ReLa₆O₁₂ (space group R3̄) by ML-DFT (r2SCAN) → mh 15.6 mₑ
Os₂TlLiO₈ (110) (space group C2/m) by ML-RPBE → RPBE-calculated nitrogen adsorption energy ΔE_N* 2.33 eV
Pm-3m LaZn(100) on Cc Cu2SiSe3(010) by ML-r2SCAN+rVV10 (remark: this method failed a lab check) → ideal work of separation (W_sep) 2.42 J/m^2
CuSr₂BaSb₂O₉ (space group C2/m) by ML-DFT (r2SCAN) → high-frequency dielectric constant 4.57
Al13SiO7N9 (space group Pm), neutral N vacancy, N-rich by ML-DFT (r2SCAN) → defect formation enthalpy ΔHf 5.54 eV
amorphous Ti67Nb33 oxide by ML-DFT (r2SCAN) (remark: a learned potential made the glass) → static dielectric constant 29.6
non-crystalline aluminum lanthanum silicon oxide (La/(Al+La+Si) = 0.45, Si/(Al+La+Si) = 0.09) by ML-r2SCAN with HSE06's shift (remark: a learned potential made the glass; this method failed a lab check) → estimated Tauc optical gap 5.84 eV
non-crystalline As-Se-Te-Sb (26 at.% Se, 12 at.% Te and 4 at.% Sb, balance As) by ML-r2SCAN+D3 (remark: a learned potential made the glass) → formation energy per atom 0.06 eV atom⁻¹